ML-RPBE predicts that a (111) slab of mercury silver bismuth antimonide (HgAg₂BiSb) (space group P4/nmm) has a RPBE adsorption energy of C of 4.45 eV.
ML-r²SCANh gives MnAl₇Nb₈O₃₁F (space group Pm) an electronic contribution to the dielectric constant of 4.06.
ML-r2SCAN meta-GGA predicts that crystalline HfAlC2 on amorphous Al2O3 with 7 O/nm² between them (remark: a learned potential made the glass; this method failed a lab check) has a metal gate effective work function of 4.69 eV.
ML-r²SCAN with HSE06's shift predicts that amorphous silicon yttrium aluminum oxynitride (Si₀.₃₈Y₀.₃₇Al₀.₂₅O₁.₁₀₇N₀.₃₈₉) (remark: a learned potential made the glass; this method failed a lab check) has a predicted E_Tauc of 4.76 eV.